According to ML-r2SCAN+rVV10, the cubic CaF₂(111)/tetragonal CuBSe₂(101) interface (remark: this method failed a lab check) has a separation work of 0.4 J/m².